a Ca₃ZnON₂(113) slab (P4/mmm, no. 123) (from the bulk band edges) was studied in ML-r2SCAN, where its ionisation energy equals 2.8 eV.